ML estimates for real and hypothetical materials.

Sb on Sn's site in Bi6SnO8(PO4)2 (space group C2) (in the growth that favours it most) was studied in ML-r2SCAN with HSE06 band edges (remark: further charges may be stable), where its E_form (EF at midgap) equals -0.57 eV.

Within ML-r2SCAN, orthorhombic Li3MnCu3 (space group #63) is found to have an unscreened plasma frequency of 3.97 eV.

Within ML-r2SCAN+rVV10 with HSE06 band edges, a TiO2(101) [P42/mnm]/trigonal La2O2Se(01-11) heterostructure is found to have a valence band offset ΔEv (positive if lower in La2O2Se) of -1.32 eV.

Within ML-r2SCAN, monoclinic Ga2Si2O7 (space group #15) is found to have an ion-clamped dielectric constant of 3.00.

Within ML-r2SCAN+rVV10, orthorhombic Hg2SbI (space group #51) is found to have an average electron effective mass of 0.125 m_e.

The Al_Zn defect in tetragonal Zn2GeSiN4 (space group #82) was studied in ML-r2SCAN with HSE06 band edges (remark: further charges may be stable), where its (0/+) thermodynamic transition level above the valence band edge equals 3.99 eV.

Within ML-r2SCAN+U+rVV10, Cs2HgBr4 (space group Pnma) is found to have an average electron effective mass of 0.54 m_e.

the triclinic NaNiVO4(010) surface (space group #2) (from the bulk band edges) was studied in ML-r2SCAN+U, where its valence band maximum below the vacuum level equals 6.55 eV.

orthorhombic TiPb2O6 (space group #60) was studied in ML-HSE06, where its predicted E_gap equals 2.16 eV.

BeY/a-ZrO2 was studied in ML-r2SCAN (remark: a learned potential made the glass), where its rigid work of separation equals 4.14 J/m^2.

TaIr3 on CdTe(110) was studied in ML-r2SCAN with HSE06 band edges (remark: this method failed a lab check), where its electron injection barrier equals 0.07 eV.

Within ML-r2SCAN+rVV10, orthorhombic PdS2(001) on top of cubic CsPbCl3(110) (remark: this method failed a lab check) is found to have a W_sep of 0.26 J/m^2.

Within ML-r2SCAN+rVV10 with HSE06 band edges, C2/m CuNbO3(021) on Fm-3m AgBr(100) is found to have a valence band offset ΔEv (positive if lower in AgBr) of -0.35 eV.

amorphous 26.6P2O5–51.9SiO2–21.5TiO2 (mol%) was studied in ML-r2SCAN+rVV10 (remark: a learned potential made the glass), where its formation energy relative to the pure elements equals -2.72 eV/atom.

Within ML-r2SCAN, orthorhombic PdCoB4 (space group #47) is found to have a predicted E_gap of 0.00 eV.

Within ML-r2SCAN, orthorhombic Be2Hg2PdPtBr12 (space group #53) is found to have an ε∞ (r2SCAN) of 4.15.

orthorhombic LiPaSnO4 (space group #74) was studied in ML-r2SCAN+rVV10, where its average electron effective mass equals 10.1 m_e.

The Cu_Sn–Sn_Cu double antisite in tetragonal CuSnSb2 (space group #122) (charge: 0) was studied in ML-r2SCAN, where its close anti-site pair energy equals 0.82 eV.

Within ML-r2SCAN+rVV10, the Cu(001)–matlockite-type LaOCl(001) interface (remark: this method failed a lab check) is found to have a W_sep of 0.49 J/m^2.

Within ML-r2SCAN+rVV10, In(101) on YAlO3(010) (orthorhombic perovskite structure) (remark: this method failed a lab check) is found to have a W_sep of 1.44 J/m^2.

Within ML-r2SCAN with HSE06's shift, amorphous P94Ga6 oxide (remark: a learned potential made the glass; this method failed a lab check) is found to have a predicted Tauc-plot optical bandgap of 7.01 eV.

Within ML-r2SCAN, the orthorhombic Sr2RuGa(101) surface (space group #62) is found to have a r²SCAN ΔE_ads(N) of -1.09 eV.

Within ML-r2SCAN+rVV10, amorphous As35Al9Te56 (remark: a learned potential made the glass) is found to have a material density of 5.20 g/cm3.

monoclinic CsTeO3Br (space group #8) was studied in ML-r2SCAN (remark: without LO-TO splitting), where its highest optical phonon frequency at Γ equals 845 cm⁻¹.